Estimates from a network trained on simulations (not first-principles results)

ML-r²SCAN+rVV10 gives monolayer MoSSe (S side down) in contact with Al(111) a unrelaxed work of separation of 0.47 J/m².